Estimates from a network trained on simulations for known or invented materials.

## triclinic ordered Ba1.5Sr1.5CrN4 [P-1]
ML-DFT (r2SCAN) results
valence-band density-of-states effective mass: 5.7 m0

## monoclinic Ba2LuNbO6 [P2_1/c]
ML-DFT (r2SCAN) results
valence-band density-of-states effective mass: 8.1 m0

## orthorhombic AgCrSnS3 [Cmcm]
ML-DFT (r2SCAN) results
valence-band density-of-states effective mass: 1.50 m0

## rhombohedral Na2Ni(SiTe3)2 [R-3]
ML-r2SCAN+U results
valence-band density-of-states effective mass: 2.67 m0

## K9MgBe2Br15 [R3m]
ML-r2SCAN+rVV10 results
valence-band density-of-states effective mass: 10.9 m0

## orthorhombic Ag2BiGaSe4 [Pmn2_1]
ML-DFT (r2SCAN) results
valence-band density-of-states effective mass: 1.54 m0

## tetragonal CuMgHgAlSe4 [I-4]
ML-r2SCAN+rVV10 results
valence-band density-of-states effective mass: 2.39 m0

## GaAlO2 [Pna21]
ML-DFT (r2SCAN) results
valence-band density-of-states effective mass: 2.80 m0

## Cs3CrFePdF13 [P-1]
ML-r2SCAN+U results
valence-band density-of-states effective mass: 16.7 m0

## triclinic C8H19ClGaB [P-1]
ML-r2SCAN+rVV10 results
valence-band density-of-states effective mass: 10.0 m0

## monoclinic LaAl3Te6 [Cc]
ML-r2SCAN+rVV10 results
valence-band density-of-states effective mass: 1.51 m0

## monoclinic C15H14N2O3 [C2/c]
ML-r2SCAN+rVV10 results
valence-band density-of-states effective mass: 9.0 m0

## orthorhombic Rb4Sb2WS9 [Pmn2_1]
ML-r2SCAN+rVV10 results
valence-band density-of-states effective mass: 5.9 m0

## triclinic C12H8CuW3N4O11 [P-1]
ML-r2SCAN+rVV10 results
valence-band density-of-states effective mass: 10.0 m0

## VTe3P16O48 [Cc]
ML-r2SCAN+U results
valence-band density-of-states effective mass: 10.6 m0

## triclinic MgFeF5 [P-1]
ML-r2SCAN+U results
valence-band density-of-states effective mass: 13.9 m0